Estimates, from a fitted model

# ML-estimated highest optical mode frequency [cm⁻¹]; ML-estimated bulk modulus [GPa]; ML-estimated melting point T_m [K]; ML-estimated thermal conductivity [W/(m K)]; ML-estimated Debye temperature [K]
O$_{12}$PtSr$_4$Ti$_3$: 790 157 1900 2.82 449
tetragonal V$_{0.13}$Cr$_{0.87}$O$_2$ (P4$_2$/mnm): 750 220 1700 6.3 696
KAlS$_{0.4}$Te$_{1.6}$: 420 20.7 1100 0.89 179
ZnGe$_{0.05}$Si$_{0.95}$O$_3$: 1000 132 1400 3.73 571
AuNaSb$_5$: 180 40.8 680 4.44 162
AuGeNi$_2$: 230 174 1100 21.2 226
KW6NCl18: 630 24.7 720 1.64 164
Ba$_2$CoPd$_3$: 210 65 1100 6.7 160